Properties predicted by machine learning for possibly hypothetical materials (not calculations).

With ML-r2SCAN meta-GGA, we obtain for tetragonal Er3Y (I4/mmm, No. 139) (remark: probably metallic, and in good metals electrons carry most of the heat) a glass limit of κ_lat of 0.387 W/mK.
With ML-r2SCANh, we obtain for K8Nb7MoO23N (P4mm) an estimated E_g^SOC of 2.18 eV.
Calculations on monoclinic Hf2V3W6 (C2/m, No. 12) with ML-r2SCAN meta-GGA yield an E_form (SOC) of 0.02 eV/atom.
With ML-r2SCAN meta-GGA, we obtain for Sc2PdPt3Ag4 (P-4m2) an imaginary part of the interband dielectric function at 1 eV of 29.9.